Surrogate-model predictions

[surrogate HSE06] zircon, ZrSiO4, Hf on the Si sublattice immediately neighbouring a single Zr atom replacing Si: binding energy of the +1 complex = 0.19 eV
[estimated HSE06] zinc-blende GaAs, F on the As sublattice adjacent to the Ag-on-Ga substitution: complex binding energy for total charge +1 = 1.6 eV
[surrogate HSE06] theta-Al2O3 [C2/m], F on the O site next to substitutional Mo on the Al sublattice: binding energy with the Fermi level at the valence band's top = -1.54 eV
[ML-predicted HSE06] zinc-blende GaP, Si on the P sublattice in the first coordination shell of Se at a site normally held by P: binding energy, neutral complex from neutral partners = 2.56 eV
[ML-estimated HSE06] wurtzite GaN, Ge_Ga-La_Ga complex: reaction energy gain for Ge_Ga(+1) + La_Ga(0) → Ge_Ga–La_Ga(+1) = 0.11 eV
[surrogate HSE06] alpha-SnO [P4/nmm], single In atom replacing Sn and substitutional Hf on the Sn site side by side: binding energy (positive if they attract) (Fermi level at mid-gap) = 0.04 eV
[ML-estimated HSE06] bixbyite Y2O3, extra, interstitial F atom beside a C atom occupying an Y site: binding energy of the complex formed via C_Y(-1) + F_i(-1) → C_Y–F_i(-2) = 0.52 eV
[estimated HSE06] silicon, complex of a Co interstitial and an extra, interstitial O atom: binding energy (positive if they attract) (Co_i(0) + O_i(0) → Co_i–O_i(0)) = 0.39 eV